# A fitted model's guesses for known or invented materials (not simulated directly)

When Al0.875Ga0.125As/In0.1875Al0.8125As0.5Sb0.5 on GaAs(110) is calculated with ML-HSE06 with spin–orbit coupling (remark: this method failed a lab check), the electron barrier from the first layer into the second is -0.25 eV.

We ran ML-r2SCAN on ScZrP2 (I41/amd) (remark: without LO-TO splitting) and found that its highest zone-center phonon is 347 cm-1.

We ran ML-r²SCAN+U on CrB8Pd3O13F7 (I-4m2, no. 119) (remark: without LO-TO splitting) and found that its highest zone-center phonon is 1379 cm-1.

When largely disordered PbOs on amorphous Al2O3 with 4.5 O/nm² between them is calculated with ML-r2SCAN (remark: a learned potential made the glass; this method failed a lab check), the effective work function is 4.67 eV.

We ran ML-r2SCAN on Si(111) with a Ti4P3 overlayer and found that its interface energy is 1.13 J/m².

When BaSr2Ca3S6 (P-3m1) is calculated with ML-r2SCAN (remark: without LO-TO splitting), the highest zone-center phonon is 299 cm-1.

We ran ML-r2SCAN on the (0001) facet of V2InLi3O8 (P-3m1, no. 164) and found that its ionization potential is 7.30 eV.

We ran ML-HSE06 with spin–orbit coupling on Si0.5Ge0.5/Si0.375Ge0.625 grown on Ge(001) (remark: this method failed a lab check) and found that its hole barrier from the first layer into the second is -0.07 eV.

When ordered In0.5Ga0.5ZnSe2 (I-42m, no. 121) is calculated with ML-r2SCAN, the electronic permittivity by r2SCAN is 7.62.

We ran ML-r2SCAN on a neutral oxygen vacancy defect in InAc3O6 (Ia-3, no. 206) (O-rich limit) and found that its formation energy is 4.49 eV.

When Co(0001) on Li3PO4(110) (lithiophosphate structure) is calculated with ML-r²SCAN+rVV10 with HSE06 band edges, the electron barrier is 4.71 eV.

When the (0001) facet of MoTaAgO6 (P-31c, no. 163) is calculated with ML-r2SCAN, the surface energy is 0.29 J/m2.

When cadmium diffusing interstitially in CdSiAs2 (I-42d, no. 122) (ion charge: 2, path: the easiest) is calculated with ML-HSE06 on a learned potential's paths, the migration barrier is 0.21 eV.

When Pnma TiB(001) on P-3m1 Pr2O3(0001) is calculated with ML-r²SCAN+rVV10 (remark: this method failed a lab check), the work of separation is 2.23 J/m².

We ran ML-r2SCAN on AgMo6C (Amm2, no. 38) and found that its shear modulus is 101 GPa.

When AlB3P4 (I-42m) is calculated with ML-r2SCAN, the shear modulus is 119 GPa.

When C16H8O8Ce (C2/c, no. 15) is calculated with ML-r²SCAN+rVV10, the electron effective mass is 37 m_e.

When cubic SrO(100) on cubic Si(110) is calculated with ML-r²SCAN+rVV10 with HSE06 band edges, the valence offset (film less substrate) is -2.58 eV.

When Ru3Ni4Mn2Li9O18 (P6_3/mmc, no. 194) is calculated with ML-r²SCAN+U, the shear modulus is 73 GPa.

When the (0001) facet of Bi3Rb4Sb3Se8 (P-3m1, no. 164) is calculated with ML-r²SCAN+rVV10, the ionization potential is 3.50 eV.

When Ta4OsAu2 (I4/mmm) is calculated with ML-r2SCAN, the bulk modulus is 227 GPa.

We ran ML-HSE06+D3 on CeAsTe (Pnma, no. 62) and found that its estimated band gap is 0.22 eV.

When cubic ScPd3(100)/tetragonal SrTiN2(001) is calculated with ML-r²SCAN+rVV10 with HSE06 band edges (remark: this method failed a lab check), the electron barrier is 0.18 eV.

We ran ML-HSE06 on MnZn3Ag3F13 (Cm) and found that its estimated band gap is 1.28 eV.